Estimated by a model fitted to DFT

## Fm-3m Ag(110) on P-1 HfZrO4(001) [baddeleyite (001)]
ML-r2SCAN+rVV10 results
remark: this method failed a lab check: work of separation
work of separation: 0.83 J m-2

## V$_8$N(100) [P4$_2$/mnm] covered by ZrRh$_3$(100) [Pm-3m]
ML-r2SCAN+rVV10 results
work of separation: 5.86 J m-2

## BaMg$_2$As$_2$(10-11) [P-3m1] covered by La$_{10}$Si$_8$O$_3$(10-10) [P6/mmm]
ML-r2SCAN+rVV10 results
remark: this method failed a lab check: work of separation
work of separation: 1.06 J m-2

## BN(110) [F-43m] covered by ErMg(111) [Pm-3m]
ML-r2SCAN+rVV10 results
remark: this method failed a lab check: work of separation
work of separation: 1.93 J m-2

## I4/mmm TaNi2(110) on I-42m V3S(110)
ML-r2SCAN+rVV10 results
work of separation: 3.77 J m-2

## Ca$_3$WO$_6$(010) [P2$_1$/c] covered by Ir(110) [Fm-3m]
ML-r2SCAN+rVV10 results
remark: this method failed a lab check: work of separation
work of separation: 2 J m-2

## Sn(100) on BeAl2O4(101) (olivine structure)
ML-r2SCAN+rVV10 results
remark: this method failed a lab check: a work of adhesion's change between two substrates
work of separation: 0.65 J m-2

## VFeSb(110) [F-43m] covered by KMgH$_3$(100) [Pm-3m]
ML-r2SCAN+rVV10 results
work of separation: 0.85 J m-2

## KCuO$_2$(110) [Cmcm] covered by Tl$_2$O(0001) [R-3m]
ML-r2SCAN+rVV10 results
work of separation: 0.29 J m-2

## YNiSb(100) [F-43m] covered by Ir$_3$Ge$_7$(100) [Im-3m]
ML-r2SCAN+rVV10 results
remark: this method failed a lab check: work of separation
work of separation: 2.18 J m-2

## TiSi$_2$(111) [Fddd] covered by Sc$_2$C(0001) [P-3m1]
ML-r2SCAN+rVV10 results
work of separation: 2.91 J m-2

## MoO$_2$(010) [P2$_1$/c] covered by Ti$_5$Te$_4$(100) [I4/m]
ML-r2SCAN+rVV10 results
work of separation: 0.72 J m-2